Task: estimate the ML-HSE06 result for the (10-11) surface of InLa3O6 (R-3, rhombohedral) (from the bulk band edges).
Answer: IP 5.48 eV